Properties predicted by machine learning (not calculations).

Calculations on MgSb2S4 in R-3m with ML-r2SCAN+rVV10 yield a shear modulus of 23.1 GPa.